Values estimated by a neural network for possibly hypothetical materials (not calculations).

Calculations on V$_2$Mo$_3$H in I$\bar{4}$m2 with ML-r2SCAN yield an estimated band gap of 0.0 eV.
Calculations on CdBeSe$_2$ in Pmc2$_1$ with ML-r2SCAN yield a hole mass of 0.7 m_e.
Calculations on the Ca$_2$UNb$_3$Cr$_3$Tc (01$\bar{1}$2) surface in R$\bar{3}$m with ML-r2SCAN yield a work function of 3.1 eV.
Calculations on Cs$_4$La$_{11}$SbS$_{11}$ in Cmcm with ML-PBEsol yield a formation energy of -1.8 eV/atom.
Calculations on a c-BN(110)/rhombohedral KErS$_2$(10$\bar{1}$4) heterostructure with ML-r2SCAN+rVV10 with HSE06 band edges (remark: 4f levels left out) yield a valence offset (film less substrate) of -1.5 eV.
Calculations on Na$_3$Y(CO$_3$)$_3$ in Ama2 with ML-HSE06 yield an estimated band gap of 6.7 eV.
Calculations on a tetragonal VNi$_3$(101) contact on orthorhombic CaH$_2$(001) with ML-r2SCAN+rVV10 with HSE06 band edges (remark: this method failed a lab check) yield an electron barrier of 0.9 eV.
Calculations on Ca$_2$AgF$_6$ in P$\bar{1}$ (temperature: 300 K) with ML-r2SCAN yield an isotopically pure lattice thermal conductivity of 3 W/(m K).
With ML-GW (G₀W₀@r2SCAN), we obtain for Na$_2$BeSnS$_4$ in Pc an estimated band gap of 4.3 eV.
With ML-HSE06, we obtain for LaCu$_{16}$Be$_7$GaGe$_7$Se$_{32}$ in P$\bar{4}$2m a formation energy of -0.5 eV/atom.
With ML-G0W0 with spin-orbit coupling, we obtain for CdZn2BeTe4 in P-42m an estimated band gap of 2.5 eV.
Calculations on a Te$_\text{Zn}$ center in Zn$_8$TeSe$_6$S in R3 with ML-DD-RSH-CAM (remark: further charges may be stable) yield a transition level above valence band (+1/0) of 1.1 eV.